Zr₈O₈TeSe₃S₄ (P4mm), interstitial H atom (Hᵢ) by ML-r2SCAN+rVV10, against HSE06's band edges => depth of the defect's deepest level from the nearer band edge 0.189 eV
Sr₃GeH₂ (Cmcm), Na dopant on a Sr site (Na(Sr)) by ML-r2SCAN, against HSE06's band edges => depth of the defect's deepest level from the nearer band edge 0.202 eV
Hf3O3N2 (Cmcm), Sc on Hf's site by ML-r2SCAN, against HSE06's band edges => depth of the defect's deepest level from the nearer band edge 0.76 eV
Cu2CdGeS4 (Pmn21), interstitial Ag by ML-r2SCAN, against HSE06's band edges => depth of the defect's deepest level from the nearer band edge 0.253 eV
Au₂(SeO₃)₂(SeO₄) (Cmc2₁), Y dopant on a Se site (Y(Se)) by ML-r2SCAN+rVV10, against HSE06's band edges => depth of the defect's deepest level from the nearer band edge 0.99 eV
LiGaTiSn₂Ta₂O₁₃ (C222₁), interstitial Ag atom (Agᵢ) by ML-r2SCAN, against HSE06's band edges => depth of the defect's deepest level from the nearer band edge 1.37 eV
GaAlO3 (R-3), Si on Ga's site by ML-r2SCAN, against HSE06's band edges => depth of the defect's deepest level from the nearer band edge 0.64 eV
MgSnO3 (R-3), Al on Mg's site by ML-r2SCAN, against HSE06's band edges => depth of the defect's deepest level from the nearer band edge 0.59 eV
HgGa2Se3 (C2/m), Ru on Hg's site by ML-r2SCAN, against HSE06's band edges => depth of the defect's deepest level from the nearer band edge 0.71 eV
orthorhombic BaTiO₃, interstitial H atom (Hᵢ) by ML-r2SCAN, against HSE06's band edges => depth of the defect's deepest level from the nearer band edge 0.330 eV
GeS2 (I-42d), interstitial H by ML-r2SCAN, against HSE06's band edges => depth of the defect's deepest level from the nearer band edge 1.50 eV
Y2MgTe4 (R-3m), Te vacancy by ML-r2SCAN+rVV10, against HSE06's band edges => depth of the defect's deepest level from the nearer band edge 0.54 eV